Hf5N2 [C2/c], (111) slab | ML-DFT (r2SCAN) | E_surf 2.27 J m-2
PbPtSc [Pnma], (210) slab | ML-r2SCAN+rVV10 | E_surf 1.10 J m-2
N2CrTe2O2 [C2/c], (11-1) slab | ML-r2SCAN+rVV10 | E_surf 0.33 J m-2
ScZr3Co8 [R3m], (0001) surface | ML-DFT (r2SCAN) | E_surf 2.25 J m-2